Compound, Symmetry, Method, S-wave velocity V_S [km/s]
SrPd2V5, Immm, ML-r²SCAN, 2.53
Pb3Mo(AsO4)6, R3, ML-r²SCAN, 2.30
Ta2Mo5, R-3m, ML-r²SCAN, 3.01
La7Ni3, P63mc, ML-r²SCAN, 1.180
Al3FeCo6Ni2, R-3m, ML-r²SCAN, 3.68
BaMgSi2Cl2O13, Pm, ML-r2SCAN+rVV10, 3.14
Au2O(SO3)2, Pba2, ML-r2SCAN+rVV10, 1.55
Pb2RaUO6, P21/c, ML-r²SCAN, 1.74
Tb4NbCo7Sn7Rh, P3m1, ML-r²SCAN, 2.43
BaTi2B2O8, Pnma, ML-r²SCAN, 3.71
FeCr(SbO4)2, P21/m, ML-r2SCAN+U, 4.10
NiTi3V2(PO4)6, R3, ML-r2SCAN+U, 4.42
Sr2Pd4Zn3Ga, P-4m2, ML-r²SCAN, 1.63
YThO2N, Ibca, ML-r²SCAN, 3.05
ordered TiGa0.25Al0.75, Pmmm, ML-r²SCAN, 4.22
Cu2Pt2Zn3, C2/m, ML-r²SCAN, 1.85
La4SnTe4, C2/m, ML-r2SCAN+rVV10, 1.97
KRbTi3O7, P-1, ML-r²SCAN, 2.85
CuGa2AsSe2, I-4m2, ML-r²SCAN, 2.55
K5ReO6, C2/m, ML-r²SCAN, 2.51
Mg8Ti8Zn10Co3Ir3, P2/m, ML-r²SCAN, 2.92
Ni6In5Be, Cmmm, ML-r²SCAN, 2.21
CuMoSe4, P-1, ML-r²SCAN, 1.78
Y8SnTe4S3, Pnma, ML-r2SCAN+rVV10, 2.75